Surrogate-model predictions

Q: What does ML-predicted HSE give for the Bi-Te pair (Bi_Ge–Te_Ge) in diamond-cubic Ge?
A: The complex binding energy (Bi_Ge⁺ + Te_Ge²⁺ ⇌ (Bi_Ge–Te_Ge)³⁺, positive means attraction) is -0.69 eV.

Q: What does estimated r²SCAN give for O-vacancy-assisted migration of O-site I in GeO2 [No. 152] (α-quartz, 1- charge state)?
A: The migration barrier is 3.74 eV.